Approximate values: calculated results with some random noise added.

The approximate r2SCAN (Ansatz, on a learned potential's structure, mesh ang: 32) prediction for the energy of segregation per defect of a Σ9(221) boundary in molybdenum with sulfur segregated to interstitial site 2 is -2.7 eV.
According to approximate r2SCAN+rVV10 with HSE06 band edges, the conduction band offset (ScPO4 relative to GeTe) for Fm-3m GeTe(110) covered by I41/amd ScPO4(100) equals about 1.47 eV.
For Bi in place of As at the interface of Al0.5Ga0.5As on GaAs(001) (1.56×10¹⁴ per cm²), the change in the band discontinuities ΔE_v and ΔE_c (Al0.5Ga0.5As minus GaAs) expected from approximate DFT-r2SCAN is 0.00 eV.
Applied to the Rh Σ27(115) GB with F segregated to both the large- and small-volume substitutional sites, approximate DFT-r2SCAN gives the energy of segregation per defect as -1.31 eV.
For Nb on Hf's site next to interstitial F in monoclinic HfO2 (P21/c) (remark: Nb_Hf–F_i can rearrange into a lower defect), the (0/-1) acceptor level above the valence band expected from approximate DFT-HSE06 is 3.6 eV.
The valence band offset (BiTeBr relative to GaS) that approximate r2SCAN+rVV10 with HSE06 band edges assigns to a bilayer with GaS on top of BiTeBr (remark: this method failed a lab check: barrier for holes) is 0.20 eV.
The approximate DFT-r2SCAN functional places the GB segregation free energy for Y in Ir at 450 K at about -1.6 eV.
What does approximate HSE06 with spin–orbit coupling give for the E_seg relative to the bulk of P for Si in plane 2 (site 1, with 1 Ti and 4 Si as neighbours) at a contact of amorphous Ti0.50Si0.50 on Si, sample 11? -0.32 eV.
Q: What is the approximate r2SCAN (VASP, unrelaxed, k points: 4, spin orbit: False) E_seg relative to the bulk for the Sn-for-Si substitution in layer 1 of a-Hf0.50Si0.50/Si interface sample 3 (site 2, NN: 3 Hf + 3 Si)? A: -0.08 eV.
Note on a complex of a substitutional oxygen impurity at the nitrogen site and a substitutional beryllium impurity at the boron site (ON–BeB) in cubic BN: lowest calculated energy vs. the NN pair (charge 0, separation 2.99 Å) with approximate DFT-r2SCAN is about 0.92 eV.
The predicted barrier to long-range migration in three dimensions for diffusion of the Ca_Y-V_Y complex in Y2O3 (Ia-3, bixbyite, -4 charge state) (remark: The guest and the vacancy have formal charges of one sign, so they may repel, and be kept together only by the definition), using approximate DFT-HSE06, is about 2.0 eV.
Note that the approximate DFT-HSE06 segregation energy E_seg from the Si0.75Ge0.25 interior for Zn substituting for Ge or Si at the Si0.75Ge0.25/Si(001) heterointerface (1.69×10¹⁴ cm⁻²) (remark: the alloy is an ordered stand-in) is 0.07 eV.
In this work, the three-dimensional diffusion barrier (upper limit) for Sr migration by the vacancy mechanism in HfO2 (P21/c, monoclinic, on Hf's site, paired with a vacancy of Hf, charge -6) (remark: The guest and the vacancy have formal charges of one sign, so they may repel, and be kept together only by the definition) at the approximate DFT-r2SCAN level is 3.97 eV.
In approximate DFT-r2SCAN, the barrier to long-range migration in three dimensions associated with Ru migration by the interstitial mechanism in SiGe (F-43m, ordered zinc-blende, charge 0, unpaired electrons: 2) (remark: The search reached its limit of time before it had tried every likely hop, so a lower path is likelier than usual) is 1.07 eV.
